Estimates, from a fitted model

Each compound, then its ML-estimated band gap energy [eV]
In0.86Ga0.14As0.6P0.4: 0.90
AgCdDyAs$_{2}$: 0.60
MnClO: 2.06
Sm$_{2}$Yb$_{2}$Li$_{2}$Si$_{2}$Se$_{11}$: 1.69
SrBa$_{0.186}$Ca$_{0.744}$Sb$_{2}$: 0.54
Ge$_{0.1}$Pb$_{0.97}$Se$_{0.9}$S$_{0.03}$: 0.30
Ta$_{2}$Ni$_{0.94}$Fe$_{0.06}$S$_{5}$: 0.33
hexagonal HgRb$_{6}$S$_{4}$ (P6$_{3}$mc): 2.47
PdGa$_{2}$RbI$_{9}$: 2.03
SnZnSrSe$_{4}$: 2.13
V$_{2}$LaClO$_{9}$: 3.10
Cd$_{0.13}$Zn$_{0.87}$Se: 2.47
K$_{2}$SBr$_{6}$: 2.07
Rh$_{3}$CaRbO$_{6}$: 1.53
Mg$_{2}$MnP$_{2}$Te$_{0.05}$O$_{7.95}$: 5.39
SnGa$_{2}$Rb$_{2}$S$_{6}$: 2.72
Ge$_{6}$S$_{7}$Cl$_{10}$: 3.79
Nd4AlSbS9: 2.23
Ni3KGe2O6: 2.34
ScSn$_{2}$V$_{0.1}$Ta$_{0.9}$Pt$_{2}$: 0.95
AlGa$_2$K$_3$Sb$_6$Sm$_2$: 0.59
Br$_{7}$Lu$_{2}$Rb: 5.26
TbS0.2Se0.8O4F: 5.25
Eu0.92Sr0.08BiW2O9: 3.73